Machine-learning estimates, not calculations

According to ML-estimated r2SCAN+rVV10, I4/mcm Ta2B(001) on P63/mmc PtSn(10-10) has a W_sep of 3.1 J/m².
At the ML-estimated r2SCAN+rVV10 level, the GaN(10−10) (wurtzite type)–Ba(110) interface (remark: this method failed its lab check) shows a W_sep of 1.7 J/m².
According to ML-estimated r2SCAN+rVV10, hexagonal HfB2(10-11) covered by cubic YbHg(110) has a W_sep of 2.4 J/m².
At the ML-estimated r2SCAN+rVV10 level, tetragonal FePd(001) covered by cubic Pb(111) shows a W_sep of 2.3 J/m².
According to ML-estimated r2SCAN+rVV10, hexagonal PbI2(0001) covered by cubic TbZn(110) (remark: this method failed a lab check: work of separation) has a W_sep of 1 J/m².
At the ML-estimated r2SCAN+rVV10 level, P6/mmm ScB2(10-11) on Pm-3m RuAl(110) shows a W_sep of 4 J/m².
According to ML-estimated r2SCAN+rVV10, Fm-3m Th(100) on Fm-3m TiN(100) has a W_sep of 2 J/m².
According to ML-estimated r2SCAN+rVV10, orthorhombic PdGe(101) covered by tetragonal Nb3Si2(100) has a W_sep of 3.3 J/m².
At the ML-estimated r2SCAN+rVV10 level, hexagonal BeO(10-10) covered by cubic VIr3(100) (remark: this method failed a lab check: work of separation) shows a W_sep of 1.7 J/m².
At the ML-estimated r2SCAN+rVV10 level, tetragonal Sn(110) covered by tetragonal TiAl3(001) shows a W_sep of 2.2 J/m².
According to ML-estimated r2SCAN+rVV10, cubic PbTe(110) covered by hexagonal Os(10-10) (remark: this method failed a lab check: work of separation) has a W_sep of 1.8 J/m².
At the ML-estimated r2SCAN+rVV10 level, monoclinic AlNbO4(110) covered by trigonal Ag2F(01-11) (remark: this method failed a lab check: work of separation) shows a W_sep of 1.3 J/m².